Estimates, from a fitted model

ML-estimated electron affinity [eV]
LaN0.9118O0.0282: 2.37
Ga3CdK15Se13: 1.70
NdBa2GeAs3: 2.67
TlCaSbS4: 3.45
Cd0.9Mg0.1Te: 4.47
MgCdGe2Te4: 4.23
IBr5: 4.46
GaZnSbTe: 3.97
Sr3P6In4: 3.41
CBr: 2.94
SbPbF7: 3.95
SrTe0.85S0.15: 2.34
K9Te2H5: 0.34
Al3Te3As5: 4.15
Cd0.98Zn0.02GeP2 (I-42d): 4.17
SeO: 4.14
CaSn2Se3S2: 4.22
CH6NGeI3: 3.76